# Neural-network predictions for materials that may not exist (not simulated directly)

Within ML-r2SCAN+rVV10, glassy Al2O3-La2O3-HfO2 (molar ratio 69.1:12.7:18.2) (remark: a learned potential made the glass) is found to have an energy of formation from the elements of -3.38 eV atom⁻¹.
Within ML-r2SCAN+rVV10, glassy In2O3–GeO2–Ga2O3–Al2O3 (28.8 mol% In2O3, 48.5 mol% GeO2, 15.9 mol% Ga2O3, 6.8 mol% Al2O3) (remark: a learned potential made the glass) is found to have an energy of formation from the elements of -1.93 eV atom⁻¹.
Within ML-r2SCAN+rVV10, glassy Ge62Ta21S17 (remark: a learned potential made the glass) is found to have an energy of formation from the elements of -0.08 eV atom⁻¹.
Within ML-r2SCAN+rVV10, glassy HfO2–TiO2–CaO (58 mol% HfO2, 36 mol% TiO2, 6 mol% CaO) (remark: a learned potential made the glass) is found to have an energy of formation from the elements of -3.57 eV atom⁻¹.